Learned estimates of DFT results for materials that may not exist (not calculations):

When amorphous Li53Ti38Si9 oxide is calculated with ML-r2SCAN with HSE06's shift (remark: a learned potential made the glass; this method failed a lab check), the predicted Tauc gap energy E_T is 4.38 eV.
We ran ML-r2SCAN with HSE06's shift on amorphous As55Sb26Te19 (remark: a learned potential made the glass; this method failed a lab check) and found that its predicted Tauc gap energy E_T is 0.44 eV.
We ran ML-r2SCAN with HSE06's shift on amorphous Si28Ti5Se67 (remark: a learned potential made the glass; this method failed a lab check) and found that its predicted Tauc gap energy E_T is 1.95 eV.
When non-crystalline GeTeSe (atomic ratio Ge:Te:Se = 19:49:32) is calculated with ML-r2SCAN with HSE06's shift (remark: a learned potential made the glass; this method failed a lab check), the predicted Tauc gap energy E_T is 0.90 eV.
When non-crystalline Hf–Ge–Ti–Si–O (17 at.% Hf, 10 at.% Ge, 4.3 at.% Ti, 2 at.% Si and 66.7 at.% O) is calculated with ML-r2SCAN with HSE06's shift (remark: a learned potential made the glass; this method failed a lab check), the predicted Tauc gap energy E_T is 4.51 eV.
We ran ML-r2SCAN with HSE06's shift on amorphous P39Ti30B16La15 oxide (remark: a learned potential made the glass; this method failed a lab check) and found that its predicted Tauc gap energy E_T is 4.35 eV.
When amorphous Ta64Hf24Ge12 oxide is calculated with ML-r2SCAN with HSE06's shift (remark: a learned potential made the glass; this method failed a lab check), the predicted Tauc gap energy E_T is 4.81 eV.
We ran ML-r2SCAN with HSE06's shift on non-crystalline LaGeSbS (atomic ratio La:Ge:Sb:S = 42:14:17:27) (remark: a learned potential made the glass; this method failed a lab check) and found that its predicted Tauc gap energy E_T is 1.74 eV.
We ran ML-r2SCAN with HSE06's shift on amorphous Bi29In25Mo24Ga22 oxide (remark: a learned potential made the glass; this method failed a lab check) and found that its predicted Tauc gap energy E_T is 3.57 eV.
When non-crystalline Ti–Nb–Hf–O (14.9 at.% Ti, 13.4 at.% Nb, 2.8 at.% Hf and 68.9 at.% O) is calculated with ML-r2SCAN with HSE06's shift (remark: a learned potential made the glass; this method failed a lab check), the predicted Tauc gap energy E_T is 4.09 eV.
When amorphous In63Si25Au12 oxide is calculated with ML-r2SCAN with HSE06's shift (remark: a learned potential made the glass; this method failed a lab check), the predicted Tauc gap energy E_T is 2.85 eV.
When non-crystalline Ti–Si–O (25 at.% Ti, 8.3 at.% Si and 66.7 at.% O) is calculated with ML-r2SCAN with HSE06's shift (remark: a learned potential made the glass; this method failed a lab check), the predicted Tauc gap energy E_T is 4.20 eV.
When non-crystalline InSbSe (atomic ratio In:Sb:Se = 6:23:71) is calculated with ML-r2SCAN with HSE06's shift (remark: a learned potential made the glass; this method failed a lab check), the predicted Tauc gap energy E_T is 1.13 eV.
We ran ML-r2SCAN with HSE06's shift on amorphous Ta49La24Zr19Ni8 oxide (remark: a learned potential made the glass; this method failed a lab check) and found that its predicted Tauc gap energy E_T is 4.83 eV.
We ran ML-r2SCAN with HSE06's shift on non-crystalline Hf–Pb–Si–O (30.58 at.% Hf, 3.09 at.% Pb, 0.69 at.% Si and 65.64 at.% O) (remark: a learned potential made the glass; this method failed a lab check) and found that its predicted Tauc gap energy E_T is 4.67 eV.
We ran ML-r2SCAN with HSE06's shift on non-crystalline Ga–Ge–Hf–O (19.8 at.% Ga, 8.8 at.% Ge, 8.1 at.% Hf and 63.4 at.% O) (remark: a learned potential made the glass; this method failed a lab check) and found that its predicted Tauc gap energy E_T is 4.21 eV.